Estimates, from a fitted model

compound | ML-estimated Debye characteristic temperature [K]
Mg2Zr4S | 311
cubic germanium antimonide (Fm-3m) | 229
Pd2AlMn | 275
Al3RhLa | 336
CeFe0.97Bi0.4Sb1.6 | 226
cubic GaV4Te4O4 (F-43m) | 269
GaCr3Cd | 373
SrGa1.5P2.5 | 345
cubic Mo6Mn6S (Fd-3m) | 404
W3Rh0.99Au0.01 | 325
Ba5Ga4As5 | 216
Rh0.6Zr0.4 | 259
CrSiTe2.3Se0.7 | 233
Os17Lu54 | 187
FeAl4LaGe2 | 394
Cr1.1858V0.0242Te2 | 199